# Approximate values from a learned model for materials that may not exist (not calculations)

When LiYBaSe2S (space group Cmcm) is calculated with ML-r²SCAN, the vibrational free energy F_vib at T = 50 K is 30.8 meV/atom.
We ran ML-r²SCAN on trirutile Ta2NiO6 and found that its vibrational free energy F_vib at T = 50 K is 67.9 meV/atom.